Q: What does ML-DFT (r2SCAN) give for FrLa4Ta5Mo3O28 (P1)?
A: The mean atomic volume is 15.4 A^3/atom.